Values estimated by a neural network (not calculations):

Ir3Co2C [Cmmm, No. 65]
functional: ML-r²SCAN
interband ε2 (5 eV): 9

RaRhBN [P42/mmc, No. 131]
functional: ML-r²SCAN
interband ε2 (5 eV): 3.8